Output of a DFT surrogate

When Lu$_2$VO$_5$ (10$\bar{1}$4) [R$\bar{3}$] (from the bulk band edges) is calculated with ML-DFT-HSE06, the ionization potential is 6.09 eV.